Task: estimate the ML-r²SCAN+rVV10 result for Tl₂Rb₃Cs₃I₄Br₄ (P2₁, No. 4).
Answer: modulus of rigidity (G) 4.79 GPa